Formula  Symmetry  Functional  Result
(11$\bar{2}$3)-oriented LaAgSi surface  P6$_3$/mmc  ML-PBEsol  WF 3.29 eV
MgZnSnIrPtO$_8$  P2$_1$2$_1$2$_1$  ML-HSE06  ΔH$_f$ -1.34 eV/atom